Neural-network predictions for real and hypothetical materials (not first-principles results)

CsBiO$_{2}$ (space group C2/c, #15), interchange of one Cs atom and one Bi atom, charge: 0
functional: ML-r²SCAN
ΔE for site exchange of a nearby atom pair: 1.55 eV

BaNi$_{4}$O$_{8}$ (space group R$\bar{3}$m, #166), interchange of one Ba atom and one Ni atom, charge: 0
functional: ML-r2SCAN+U
ΔE for site exchange of a nearby atom pair: 4.90 eV

Ga3Fe3RhSeN6 (space group F-43m), Rh and Ga on each other's sites, charge: 0
functional: ML-r²SCAN
ΔE for site exchange of a nearby atom pair: 1.57 eV

CoMnS$_{2}$ (space group I$\bar{4}$2d, #122), interchange of one Co atom and one Mn atom, charge: 0
functional: ML-r2SCAN+rVV10
ΔE for site exchange of a nearby atom pair: 0.31 eV

TaCoRu (space group P6$_{3}$/mmc, #194), interchange of one Ta atom and one Ru atom, charge: 0
functional: ML-r²SCAN
ΔE for site exchange of a nearby atom pair: 1.02 eV

AlCO$_{4}$ (space group Pm, #6), interchange of one Al atom and one C atom, charge: 0
functional: ML-r²SCAN
ΔE for site exchange of a nearby atom pair: 2.66 eV

Sc$_{3}$SbTe (space group P3m1, #156), interchange of one Sb atom and one Sc atom, charge: 0
functional: ML-r²SCAN
ΔE for site exchange of a nearby atom pair: 3.80 eV

Ge$_{2}$TeSe$_{2}$ (space group C2/m, #12), interchange of one Te atom and one Ge atom, charge: 0
functional: ML-r2SCAN+rVV10
ΔE for site exchange of a nearby atom pair: 1.00 eV

Sr$_{4}$Rh$_{7}$Sb$_{6}$ (space group Im$\bar{3}$m, #229), interchange of one Sb atom and one Rh atom, charge: 0
functional: ML-r²SCAN
ΔE for site exchange of a nearby atom pair: 2.54 eV

Mn$_{4}$AlFe$_{10}$Ni$_{12}$W (space group F$\bar{4}$3m, #216), interchange of one W atom and one Mn atom, charge: 0
functional: ML-r²SCAN
ΔE for site exchange of a nearby atom pair: 0.15 eV

ScAg$_{4}$Zn$_{8}$ (space group I4/mmm, #139), interchange of one Zn atom and one Ag atom, charge: 0
functional: ML-r²SCAN
ΔE for site exchange of a nearby atom pair: 0.01 eV

Hf$_{4}$TiC$_{5}$ (space group I4/m, #87), interchange of one Ti atom and one C atom, charge: 0
functional: ML-r²SCAN
ΔE for site exchange of a nearby atom pair: 8.55 eV

Ti$_{2}$Pt (space group I4/mmm, #139), interchange of one Pt atom and one Ti atom, charge: 0
functional: ML-r²SCAN
ΔE for site exchange of a nearby atom pair: 2.11 eV

In$_{4}$C$_{2}$SeS (space group I$\bar{4}$, #82), interchange of one C atom and one S atom, charge: 0
functional: ML-r²SCAN
ΔE for site exchange of a nearby atom pair: 3.05 eV

Zr6InSb (space group Pm-3), In and Zr on each other's sites, charge: 0
functional: ML-r2SCAN+rVV10
ΔE for site exchange of a nearby atom pair: 0.80 eV

Ba$_{4}$SiP$_{4}$ (space group P$\bar{4}$2$_{1}$c, #114), interchange of one Ba atom and one Si atom, charge: 0
functional: ML-r2SCAN+rVV10
ΔE for site exchange of a nearby atom pair: 4.16 eV

Mn$_{2}$Al$_{2}$FeCo$_{3}$ (space group P$\bar{1}$, #2), interchange of one Al atom and one Fe atom, charge: 0
functional: ML-r²SCAN
ΔE for site exchange of a nearby atom pair: 0.01 eV

Mg$_{5}$Hf$_{3}$N$_{8}$ (space group R$\bar{3}$m, #166), interchange of one Hf atom and one Mg atom, charge: 0
functional: ML-r²SCAN
ΔE for site exchange of a nearby atom pair: -0.12 eV

molybdenum dioxide (MoO$_{2}$) (space group P4$_{2}$/mnm, #136), interchange of one O atom and one Mo atom, charge: 0
functional: ML-r2SCAN+U
ΔE for site exchange of a nearby atom pair: 11.14 eV

Mg2AuAs (space group Amm2), Au and As on each other's sites, charge: 0
functional: ML-r²SCAN
ΔE for site exchange of a nearby atom pair: 0.52 eV

BiSc$_{2}$Te$_{2}$ (space group R$\bar{3}$m, #166), interchange of one Sc atom and one Bi atom, charge: 0
functional: ML-r²SCAN
ΔE for site exchange of a nearby atom pair: 3.04 eV

Ce$_{2}$Rh$_{3}$Al$_{9}$ (space group Cmcm, #63), interchange of one Ce atom and one Rh atom, charge: 0
functional: ML-r²SCAN
ΔE for site exchange of a nearby atom pair: 3.60 eV

zirconium germanate (ZrGeO$_{4}$) (space group I4$_{1}$/amd, #141), interchange of one Ge atom and one Zr atom, charge: 0
functional: ML-r²SCAN
ΔE for site exchange of a nearby atom pair: 4.31 eV

Fe$_{2}$AlS$_{4}$ (space group Fd$\bar{3}$m, #227), interchange of one Fe atom and one S atom, charge: 0
functional: ML-r²SCAN
ΔE for site exchange of a nearby atom pair: 4.36 eV